Surrogate-model predictions

1. crystalline InGaZnO4, with Ga and Zn ordered in rows, complex of W substituting for Ga and a single F interstitial at nearest-neighbour separation: surrogate HSE06 (remark: shallow levels aren't counted) distance of the +2/+1 level below the conduction band 0.67 eV
2. h-BN (P63/mmc), complex of a single Cd atom replacing B and substitutional Ba on the B site at nearest-neighbour separation: estimated HSE06 (remark: shallow levels aren't counted) ε(-1/-2) measured down from the conduction band edge 1.92 eV
3. ZB GaAs, substitutional Sc on the Ga site with C at an interstitial site as its nearest neighbour: ML-HSE06 (remark: shallow levels aren't counted) transition level below conduction band (+1/0) 1.11 eV
4. α-Al2O3, first-neighbour pair formed by Mg at a site normally held by Al and Be on the Al sublattice: ML-estimated HSE06 (remark: shallow levels aren't counted) CBM-referenced depth of ε(+1/0) 7.42 eV
5. HfZrO4 (Pc), nearest-neighbor pair of Mg on the Hf site and an As_O substitution, an ordered alloy: surrogate HSE06 (remark: shallow levels aren't counted) depth of the -1/-3 level below the CBM 2.45 eV
6. rutile SnO2, nearest-neighbour pair of a single Ba atom replacing Sn and interstitial N: surrogate HSE06 (remark: shallow levels aren't counted) transition level below conduction band (+2/+1) 2.69 eV
7. wurtzite AlN, nearest-neighbor pair of a Cl interstitial and B at an Al site: surrogate HSE06 (remark: shallow levels aren't counted) depth of the 0/-1 level below the CBM 2.03 eV
8. rhombohedral LaAlO3 (R-3c), La on O's site next to Sn on La's site: estimated HSE06 (remark: shallow levels aren't counted) +4/+2 thermodynamic level below the CBM 2.42 eV
9. rutile TiO2, Ge substituting for Ti next to a Re_Ti substitution: surrogate HSE06 (remark: shallow levels aren't counted) 0/-1 thermodynamic level below the CBM 0.06 eV
10. SiGe, ordered as zinc blende (the real alloy is random), carbon on the germanium site next to a Mg_Si substitution: ML-predicted HSE06 (remark: shallow levels aren't counted) charge transition level (0/-1) below the conduction band minimum 0.96 eV
11. In0.5Ga0.5As, with In and Ga in alternate (001) planes (the real alloy is mostly random), C on the Ga site next to F in place of one As atom: estimated HSE06 (remark: shallow levels aren't counted) +2/+1 level below the conduction band minimum 0.44 eV
12. bixbyite In2O3, W at a site normally held by In and a single In atom replacing O on neighbouring sites: estimated HSE06 (remark: shallow levels aren't counted) transition level below conduction band (+8/+6) 1.99 eV